Surrogate-model predictions

tugarinovite-type MoO₂(100)/Sb(0001) interface; surrogate r2SCAN+rVV10 (remark: this method has passed no lab check, and failed one on pairs that react); ideal work of separation (W_sep): 0.52 J/m^2
α-B₆O(011̄2)/β-TeO₃(011̄2) interface; surrogate r2SCAN+rVV10; separation work: 5.8 J/m^2
orthorhombic Zn₂SnO₄(001) [spinel (100)]/TiO₂(110) [P4₂/mnm] interface; surrogate r2SCAN+rVV10; separation work: 0.79 J/m^2
B2 TbMg(110)/γ-AgI(110) interface; surrogate r2SCAN+rVV10 (remark: this method failed a lab check: work of separation); separation work: 1.42 J/m^2
monoclinic Ga₂Se₃(010)/tetragonal Si₃Ge(112) [diamond structure (110)] interface; surrogate r2SCAN+rVV10; separation work: 1.7 J/m^2
hexagonal WN(101̄2)/rutile IrO₂(110) interface; surrogate r2SCAN+rVV10; separation work: 3.97 J/m^2
I41/amd Sn(101) on P4/mbm Nb3B2(110); surrogate r2SCAN+rVV10; separation work: 3.31 J/m^2
orthorhombic PtGe₂(110)/delafossite PtCoO₂(011̄2) interface; surrogate r2SCAN+rVV10; separation work: 1.62 J/m^2
F-43m GaSb(110) on F-43m TiNiSn(110); surrogate r2SCAN+rVV10; separation work: 2.59 J/m^2
hexagonal TaSi₂(0001)/rhombohedral RbHoSe₂(101̄4) interface; surrogate r2SCAN+rVV10 (remark: this method failed a lab check: work of separation); separation work: 1.02 J/m^2
cubic ZnSe(110)/rhombohedral Ba₃As₂O₈(011̄2) interface; surrogate r2SCAN+rVV10; separation work: 0.91 J/m^2
tetragonal Ta₂Ni(110)/β-Ta₂N(101̄0) interface; surrogate r2SCAN+rVV10; separation work: 4.81 J/m^2
andalusite-type Al₂SiO₅(001)/Hf(0001) interface; surrogate r2SCAN+rVV10 (remark: this method failed a lab check: a work of adhesion's change between two substrates); ideal work of separation (W_sep): 2.04 J/m^2
R-3m KTbS2(10-14) on Fm-3m PrN(100); surrogate r2SCAN+rVV10; separation work: 0.8 J/m^2
Hf(0001) on NaCl(001) (rock salt structure); surrogate r2SCAN+rVV10 (remark: this method failed a lab check: a work of adhesion's change between two substrates); ideal work of separation (W_sep): 0.54 J/m^2
cubic TbHg(110)/tetragonal GeO₂(110) interface; surrogate r2SCAN+rVV10 (remark: this method failed a lab check: work of separation); separation work: 2.54 J/m^2
cubic YZn(111)/bcc Cs(111) interface; surrogate r2SCAN+rVV10; separation work: 0.77 J/m^2
trigonal PtSe₂(0001)/trigonal Ti₃O(0001) interface; surrogate r2SCAN+rVV10; separation work: 2.9 J/m^2
orthorhombic perovskite-type LaInO₃(001)/RuAl(110) interface; surrogate r2SCAN+rVV10 (remark: this method failed a lab check: a work of adhesion's change between two substrates); ideal work of separation (W_sep): 2.22 J/m^2
rock-salt NiO(100)/tetragonal Sr₂ZnN₂(001) interface; surrogate r2SCAN+rVV10; separation work: 0.94 J/m^2
I4/mcm W5Si3(100) on R-3 BaSnF6(11-20); surrogate r2SCAN+rVV10 (remark: this method failed a lab check: work of separation); separation work: 0.83 J/m^2
P63/mmc LiO(0001) on I-42d CuInS2(101); surrogate r2SCAN+rVV10; separation work: 0.47 J/m^2
tetragonal NbP(001)/hexagonal CaIn₂P₂(0001) interface; surrogate r2SCAN+rVV10 (remark: this method failed a lab check: work of separation); separation work: 2.67 J/m^2
N-terminated TaN(112̄1) (ε-TaN type)/Co(0001) interface; surrogate r2SCAN+rVV10 (remark: this method has passed no lab check, and failed one on pairs that react); ideal work of separation (W_sep): 3.37 J/m^2
R-3m NaYS2(0001) on P-6c2 BaTiSi3O9(0001); surrogate r2SCAN+rVV10; separation work: 0.9 J/m^2
cubic Mo₃Ga(100)/trigonal SnSe₂(0001) interface; surrogate r2SCAN+rVV10 (remark: this method failed a lab check: work of separation); separation work: 3.05 J/m^2
α2-Ti₃Al(0001)/cubic SrTl(111) interface; surrogate r2SCAN+rVV10; separation work: 2.36 J/m^2
La(111) on Zr-ended CaZrO3(010) (orthorhombic perovskite structure); surrogate r2SCAN+rVV10 (remark: this method failed a lab check: a work of adhesion's change between two substrates); ideal work of separation (W_sep): 1.55 J/m^2
fcc Al(100)/TaN(101̄0) [P6̄m2] interface; surrogate r2SCAN+rVV10; separation work: 2.77 J/m^2
hexagonal Ru(101̄0)/tetragonal SrS₂(001) interface; surrogate r2SCAN+rVV10 (remark: this method failed a lab check: work of separation); separation work: 2.95 J/m^2
Pa-3 PdAs2(110) on Pm-3m Sc3InN(110); surrogate r2SCAN+rVV10; separation work: 2.81 J/m^2
C15 YNi₂(100)/tetragonal RuIn₃(001) interface; surrogate r2SCAN+rVV10 (remark: this method failed a lab check: work of separation); separation work: 2.81 J/m^2